Compound, Space group, Case, Theory, Remark, Result
AlCdLiTe3, No. 9, -, ML-r2SCANh, without LO-TO splitting, highest zone-center phonon frequency 378 cm-1
Bi4Sb2S9, R-3m, "S migration by the vacancy mechanism, charge: -2, path: the easiest", ML-r2SCAN+rVV10 on a learned potential's paths, -, migration barrier 0.9 eV